Estimated by a model fitted to DFT

cubic MgCu$_2$(100)/cubic Mo$_3$Ge(100) was studied in ML-predicted r2SCAN+rVV10, where its work of interfacial separation equals 3.66 J/m^2. Within ML-predicted r2SCAN+rVV10, CuPd(110) on PtSi(011) (MnP structure) (remark: this method has passed no lab check, and failed one on pairs that react) is found to have a work of separation (WoS) of 3.16 J/m^2. orthorhombic BaCl$_2$(100)/orthorhombic RuGa$_2$(111) was studied in ML-predicted r2SCAN+rVV10, where its work of interfacial separation equals 0.47 J/m^2. Within ML-predicted r2SCAN+rVV10, cubic Ti$_3$AlN(100)/tetragonal InPS$_4$(100) (remark: this method failed a lab check: work of separation) is found to have a work of interfacial separation of 2.29 J/m^2. tetragonal ZrAl$_3$(001)/orthorhombic ZrPtGe(100) was studied in ML-predicted r2SCAN+rVV10, where its work of interfacial separation equals 3.64 J/m^2. Within ML-predicted r2SCAN+rVV10, Pm-3m ScRh3(100) on Pnma Ca2GeO4(010) (remark: this method failed a lab check: work of separation) is found to have a work of interfacial separation of 1.19 J/m^2. Within ML-predicted r2SCAN+rVV10, cubic TiTc(100)/cubic LaSe(100) is found to have a work of interfacial separation of 2.45 J/m^2. Within ML-predicted r2SCAN+rVV10, rhombohedral CaSnO$_3$(10$\bar{1}$4)/cubic SrF$_2$(110) is found to have a work of interfacial separation of 1.19 J/m^2.